Surrogate-model predictions

{"formula": "4H-SiC", "sg": "P63mc", "case": "F at an interstitial site paired with Zn occupying one C site at nearest-neighbour distance", "xc": "surrogate HSE06", "remark": "shallow levels aren't counted", "CBM-referenced depth of ε(-1/-2) [eV]": 0.94}
{"formula": "m-HfO2", "case": "Lu on the Hf sublattice paired with the Na_i defect at nearest-neighbour distance", "xc": "ML-predicted HSE06", "binding energy, neutral complex from neutral partners [eV]": 5.35}